Surrogate-model predictions

Calculations on La substituting for Si next to substitutional Mg on the Si sublattice in β-Si3N4 with surrogate HSE06 yield a binding energy for E_F pinned at the valence band's top of 1.64 eV.
With ML-estimated HSE06, we obtain for the Li_Zr-Li_Zr pair in monoclinic ZrO2 an energy lowering upon pairing, Li_Zr(-3) + Li_Zr(-1) → Li_Zr–Li_Zr(-4) of 0.37 eV.
With ML-estimated HSE06, we obtain for Zn replacing a Ti atom beside an As_O substitution in rutile TiO2 (P42/mnm) a neutral binding energy of 3.4 eV.
With ML-predicted HSE06, we obtain for chlorine on the nitrogen site next to substitutional manganese on the aluminum sublattice in wurtzite AlN (P63mc) an energy gain upon Cl_N(+2) + Mn_Al(+1) → Cl_N–Mn_Al(+3) of -0.73 eV.
With estimated HSE06, we obtain for an extra H atom between lattice sites adjacent to the Be-on-Al substitution in alpha-Al2O3 a binding energy associated with Be_Al(-1) + H_i(+1) → Be_Al–H_i(0) of 1.23 eV.
Calculations on the Zr vacancy with an extra Cu atom between lattice sites as its nearest neighbour in HfZrO4 (Pc) (an ordered alloy) with ML-predicted HSE06 yield a fixed-charge binding energy for v_Zr(-4) + Cu_i(+2) → v_Zr–Cu_i(-2) of 3.64 eV.
Calculations on the Be_Ge-C_Ge complex in germanium with ML-estimated HSE06 yield a neutral-state association energy of 0.05 eV.
Calculations on a nearest-neighbor pair of a vacant O site and a Zn atom occupying a Mg site in MgO (Fm-3m) with ML-HSE06 yield a defect-pair binding energy for Zn_Mg(0) + v_O(0) → Zn_Mg–v_O(0) of 0.76 eV.
With ML-HSE06, we obtain for a complex of a F atom occupying an O site and In on the Ti site in antiferrodistortive SrTiO3 a pair binding energy for a Fermi level at the host's own trapped hole's level of 0 eV.
Calculations on aluminum on the silicon site next to magnesium at a zirconium site in zircon, ZrSiO4 with ML-predicted HSE06 yield a fixed-charge binding energy for Al_Si(0) + Mg_Zr(0) → Al_Si–Mg_Zr(0) of 0.79 eV.
Calculations on the nearest-neighbour configuration of the Cd_B substitutional defect and Sb at a site normally held by B in cubic BN with ML-predicted HSE06 yield a binding energy of the neutral pair of 3.58 eV.
With ML-estimated HSE06, we obtain for one I atom in place of a host Si atom with Mn on the Si sublattice as its nearest neighbour in SiGe, ordered as zinc blende (the real alloy is random) a binding energy of the complex formed via I_Si(+1) + Mn_Si(+1) → I_Si–Mn_Si(+2) of 0.73 eV.
Calculations on the nearest-neighbour configuration of substitutional Te on the O site and substitutional In on the Y site in bixbyite Y2O3 with ML-estimated HSE06 yield a binding energy (positive if they attract) (Fermi level at the conduction band's bottom) of 0.77 eV.
With ML-HSE06, we obtain for a Cr_i interstitial beside sulfur on the arsenic site in zinc-blende GaAs a binding energy (positive if they attract) (S_As(+1) + Cr_i(0) → S_As–Cr_i(+1)) of 0.23 eV.
Calculations on a nearest-neighbor pair of interstitial hydrogen and nitrogen on the tellurium site in zinc-blende CdTe with ML-HSE06 yield a binding energy when E_F lies at mid-gap of 1.75 eV.
Calculations on a complex of an As atom occupying a Ge site and C at an O site in rutile GeO2 (P42/mnm) with ML-predicted HSE06 yield a binding energy of the neutral pair of 2.73 eV.
With ML-HSE06, we obtain for Na in place of one Ga atom next to P at a Ga site in monoclinic Ga2O3 a reaction energy gain for Na_Ga(0) + P_Ga(+2) → Na_Ga–P_Ga(+2) of 0.88 eV.
With estimated HSE06, we obtain for the 1NN complex of the Mg-on-Zn substitution with a single Ge atom replacing Zn in crystalline InGaZnO4, with Ga and Zn ordered in rows an energy gain upon Ge_Zn(+2) + Mg_Zn(0) → Ge_Zn–Mg_Zn(+2) of 0.01 eV.
Calculations on I at an O site next to a Mn atom occupying a Sn site in α-SnO with surrogate HSE06 yield a complex binding energy for total charge 0 of 0.66 eV.
With ML-HSE06, we obtain for a complex of an In_Si substitution and Pd replacing a Si atom in silicon a reaction energy gain for In_Si(-1) + Pd_Si(+1) → In_Si–Pd_Si(0) of 0.99 eV.
With ML-predicted HSE06, we obtain for a vacancy on the Mo site beside Si replacing a S atom in 2H-MoS2 a binding energy for Si_S(-1) + v_Mo(-1) → Si_S–v_Mo(-2) of 2.09 eV.
With estimated HSE06, we obtain for interstitial Li next to interstitial Li in zinc-blende ZnTe a fixed-charge binding energy (q = +2) of -0.28 eV.
Calculations on N on P's site next to Sb on Ga's site in zinc-blende GaP with ML-estimated HSE06 yield a fixed-charge binding energy (q = 0) of 0.73 eV.
Calculations on the 1NN complex of Sr substituting for C with the Mg-on-C substitution in C (Fd-3m) with ML-predicted HSE06 yield a binding energy (positive if they attract) (Mg_C(+1) + Sr_C(+1) → Mg_C–Sr_C(+2)) of 7.2 eV.
With surrogate HSE06, we obtain for the Ba-on-Si substitution and the Re_Si substitutional defect side by side in 4H-SiC a binding energy (positive if they attract) (Ba_Si(-2) + Re_Si(0) → Ba_Si–Re_Si(-2)) of 0.52 eV.
With estimated HSE06, we obtain for Si on W's site next to interstitial H in 2H-WS2 (P63/mmc) a complex binding energy for total charge -1 of 2.08 eV.
Calculations on the first-neighbour pair formed by the Si vacancy and the F interstitial in α-quartz SiO2 with ML-HSE06 yield a complex binding energy, v_Si(-4) + F_i(-1) → v_Si–F_i(-5) of -1.56 eV.
Calculations on a C atom occupying an O site next to a Fe interstitial in cuprite Cu2O with ML-predicted HSE06 yield a binding energy evaluated at mid-gap of 2.04 eV.
Calculations on the 1NN complex of substitutional La on the Ga site with Si on the Ga sublattice in wurtzite GaN (P63mc) with ML-predicted HSE06 yield a fixed-charge binding energy for La_Ga(0) + Si_Ga(+1) → La_Ga–Si_Ga(+1) of 0.21 eV.
With surrogate HSE06, we obtain for the Sn_Zn-Li_i complex in zinc-blende ZnS a binding energy for E_F pinned at the conduction band's bottom of 1.03 eV.
With estimated HSE06, we obtain for a nearest-neighbor pair of a Mn interstitial and Ag at a Hf site in ferroelectric orthorhombic HfO2 a binding energy of the complex formed via Ag_Hf(-1) + Mn_i(+3) → Ag_Hf–Mn_i(+2) of 2.86 eV.
Calculations on Cu in place of one B atom next to Fe on the B site in zinc-blende BAs with ML-predicted HSE06 yield a binding energy (Fermi level at the conduction band's bottom) of -0.66 eV.